Surrogate-model predictions

Crystal, Method, Remark, Work of separation [J/m²]
I41/amd Mo2N(001) on P-4m2 Ga2AsP(100) [zincblende (110)], ML-estimated r2SCAN+rVV10, this method failed a lab check: work of separation, 1.85
Pm-3n Mo3Ge(111) on a Pm-3n W(111) substrate, ML-estimated r2SCAN+rVV10, -, 6.15
P4/mmm FePt(001) on an I-42d MgGeAs2(110) substrate, ML-estimated r2SCAN+rVV10, this method failed a lab check: work of separation, 2.8
Fm-3m LuS(100) on Pm-3m NbO(100), ML-estimated r2SCAN+rVV10, -, 1.79